Machine-learning estimates, not calculations

surrogate HSE06 gives Ag on Ga's site next to Mg on Ga's site in β-Ga2O3 a pair binding energy at total charge +1 of 0.49 eV.